Estimates, from a fitted model

# ML-estimated lattice thermal conductivity κ_L [W/(m K)]; ML-estimated atomic volume [Å³]
CePt₃B₀.₁Si₀.₉, 3.01, 17.62
Cu₀.₈₅Ag₀.₁₅BiTe₂, 0.63, 28.6
Pt₀.₉₉Pd₀.₀₁Sb₂, 6.9, 22.2
LuSiSe3 (R-3), 3.49, 25.5
CeCu2S3, 2.17, 19.26
Cs₄BeAs₁₄ (#14), 0.77, 32.3
Y₀.₂Yb₀.₈ZrSb, 4.24, 24.8
SiP₇Cu₃ (#11), 5.1, 16.88